# Estimates from a network trained on simulations for possibly hypothetical materials

Within ML-r2SCAN+rVV10, a stack of two Ca(OH)$_2$ monolayers (remark: this method failed a lab check) is found to have a work of separation of 0.461 J/m².

a stack of two InGeTe monolayers was studied in ML-r2SCAN+rVV10 (remark: this method failed a lab check), where its work of separation equals 0.253 J/m².

Within ML-r2SCAN+rVV10, a stack of two MnS monolayers (remark: this method failed a lab check) is found to have a work of separation of 0.381 J/m².

a stack of two As$_4$Te$_3$S$_3$ monolayers was studied in ML-r2SCAN+rVV10 (remark: this method failed a lab check), where its work of separation equals 0.321 J/m².

a stack of two FeOBr monolayers was studied in ML-r2SCAN+rVV10 (remark: this method failed a lab check), where its work of separation equals 0.232 J/m².

Within ML-r2SCAN+rVV10, a stack of two Sc$_2$CCl$_2$ monolayers (remark: this method failed a lab check) is found to have a work of separation of 0.219 J/m².

Within ML-r2SCAN+rVV10, a stack of two TaCrSe$_5$ monolayers (remark: this method failed a lab check) is found to have a work of separation of 0.389 J/m².

a stack of two NbS$_2$Br$_2$ monolayers was studied in ML-r2SCAN+rVV10 (remark: this method failed a lab check), where its work of separation equals 0.224 J/m².

Within ML-r2SCAN+rVV10, bilayer NbSeS (remark: this method failed a lab check) is found to have a work of separation of 0.370 J/m².

Within ML-r2SCAN+rVV10, bilayer CaCl2O4 (remark: this method failed a lab check) is found to have a work of separation of 0.309 J/m².

a stack of two TaF$_4$ monolayers was studied in ML-r2SCAN+rVV10 (remark: this method failed a lab check), where its work of separation equals 0.444 J/m².

Within ML-r2SCAN+rVV10, a stack of two MgCl$_2$ monolayers (remark: this method failed a lab check) is found to have a work of separation of 0.168 J/m².

a stack of two BiOI monolayers was studied in ML-r2SCAN+rVV10 (remark: this method failed a lab check), where its work of separation equals 0.270 J/m².

bilayer NbReTe4 was studied in ML-r2SCAN+rVV10 (remark: this method failed a lab check), where its work of separation equals 0.347 J/m².

Within ML-r2SCAN+rVV10, a stack of two CaBr$_2$(H$_2$O)$_2$ monolayers (remark: this method failed a lab check) is found to have a work of separation of 0.367 J/m².

a stack of two HfTe$_2$ monolayers was studied in ML-r2SCAN+rVV10 (remark: this method failed a lab check), where its work of separation equals 0.310 J/m².

a stack of two ThHgSe$_4$ monolayers was studied in ML-r2SCAN+rVV10 (remark: this method failed a lab check), where its work of separation equals 0.322 J/m².

Within ML-r2SCAN+rVV10, bilayer ZrTiTe4 (remark: this method failed a lab check) is found to have a work of separation of 0.343 J/m².

a stack of two PtTeS$_4$ monolayers was studied in ML-r2SCAN+rVV10 (remark: this method failed a lab check), where its work of separation equals 0.301 J/m².

a stack of two Sb$_3$Se$_4$ monolayers was studied in ML-r2SCAN+rVV10 (remark: this method failed a lab check), where its work of separation equals 0.335 J/m².

Within ML-r2SCAN+rVV10, a stack of two LaCl$_3$ monolayers (remark: this method failed a lab check) is found to have a work of separation of 0.312 J/m².

a stack of two BiAsO$_3$ monolayers was studied in ML-r2SCAN+rVV10 (remark: this method failed a lab check), where its work of separation equals 0.372 J/m².

Within ML-r2SCAN+rVV10, a stack of two MoCoSO$_6$ monolayers (remark: this method failed a lab check) is found to have a work of separation of 0.427 J/m².